# Learned estimates of DFT results for materials that may not exist

[ML-r2SCAN+rVV10 shifted to the HSE06 gap] C24H10Cl2F8N4 [P-1]: real refractive index (589 nm) = 2.0
[ML-r2SCAN+rVV10 shifted to the HSE06 gap] AgSe2IO8 [C2/m]: real refractive index (589 nm) = 2.1
[ML-r2SCAN shifted to the HSE06 gap] La2Zn2O5 [R-3m]: real refractive index (589 nm) = 2.1
[ML-r2SCAN shifted to the HSE06 gap + spin-orbit coupling] AgBiI4 (silver bismuth tetraiodide) [P2/m]: real refractive index (589 nm) = 3.3
[ML-r2SCAN shifted to the HSE06 gap] Hg3CdO4 [C2]: real refractive index (589 nm) = 2.5
[ML-r2SCAN shifted to the HSE06 gap] LiRhO2 [R-3m]: real refractive index (589 nm) = 2.5
[ML-r2SCAN shifted to the HSE06 gap] CdZn2V2O8 [P-1]: real refractive index (589 nm) = 2.1
[ML-r2SCAN shifted to the HSE06 gap] Nd2Ce2O7 [Cmcm]: real refractive index (589 nm) = 2.2